{"formula": "C11H10N2O2", "sg": "P2_1", "xc": "ML-r2SCAN+SOC", "conduction spin splitting coefficient α [eV Å]": 0.0151}
{"formula": "ThCuPSe", "sg": "P3m1", "xc": "ML-r2SCAN+SOC", "conduction spin splitting coefficient α [eV Å]": 0.1343}
{"formula": "Fe2CoGeH12C12Se3", "sg": "R3", "xc": "ML-r2SCAN+SOC", "conduction spin splitting coefficient α [eV Å]": 0.0953}
{"formula": "Sr2SeO", "sg": "P6_3/m", "xc": "ML-r2SCAN+SOC", "conduction spin splitting coefficient α [eV Å]": 0.0000}